Estimated by a model fitted to DFT

Q: What does ML-HSE06 give for one Sr atom in place of a host Hf atom as a nearest neighbour of substitutional Na on the Hf site in m-HfO2?
A: The binding energy of the neutral pair is 1.51 eV.

Q: What does ML-estimated HSE06 give for a complex of Ga replacing a Cd atom and Ti in place of one Cd atom in zinc-blende CdTe (space group F-43m)?
A: The binding energy of the neutral pair is 0.1 eV.

Q: What does surrogate HSE06 give for As in place of one N atom next to Mg replacing an Al atom in wurtzite AlN?
A: The equilibrium binding energy at the conduction band's bottom is -0.12 eV.

Task: estimate the surrogate HSE06 result for Zr substituting for Zn immediately neighbouring Zr occupying one Zn site in wurtzite ZnO.
Answer: complex binding energy with E_F at mid-gap -1.62 eV

Q: What does estimated HSE06 give for Fe on C's site next to a vacancy of C in 4H-SiC (space group P63mc)?
A: The binding energy (Fermi level at mid-gap) is 2.25 eV.

Task: estimate the surrogate HSE06 result for the C_O-O_i pair in monoclinic ZrO2 (space group P21/c).
Answer: stabilization energy of the pair in C_O(0) + O_i(-2) → C_O–O_i(-2) 1.39 eV

Q: What does ML-HSE06 give for the C_i-Li_i pair in diamond cubic Si?
A: The binding energy associated with C_i(-1) + Li_i(+1) → C_i–Li_i(0) is 1.21 eV.

Task: estimate the surrogate HSE06 result for Re at a Mo site next to interstitial Mn in 2H-MoS2 (space group P63/mmc).
Answer: binding energy for Re_Mo(0) + Mn_i(+1) → Re_Mo–Mn_i(+1) 0.38 eV

Q: What does ML-estimated HSE06 hybrid DFT give for a vacancy of O next to interstitial vanadium (V, which isn't a vacancy) in hexagonal La2O3 (space group P-3m1)?
A: The E$_b$ ($\mathrm{Vac_{O}}$′′ + $\mathrm{vanadium_{i}}$′ ⇌ ($\mathrm{Vac_{O}}$–$\mathrm{vanadium_{i}}$)′′′, positive if bound) is 1.17 eV.

Q: What does ML-predicted HSE06 give for a nearest-neighbor pair of Sb in place of one Ge atom and C on the O site in rutile GeO2 (space group P42/mnm)?
A: The binding energy of the neutral pair is 2.39 eV.

Q: What does estimated HSE06 give for Sn substituting for Ga immediately neighbouring one F atom in an interstitial position in β-Ga2O3?
A: The binding energy (positive if they attract) (between neutral defects) is 3.43 eV.

Q: What does ML-predicted HSE06 give for the Al_W-Al_W pair in bulk 2H-WS2?
A: The energy gain upon Al_W(-2) + Al_W(-1) → Al_W–Al_W(-3) is -0.7 eV.